RhTaO4 in P2_1/c, 300 K | ML-r2SCAN | κ_lat (c axis): 15 W/m·K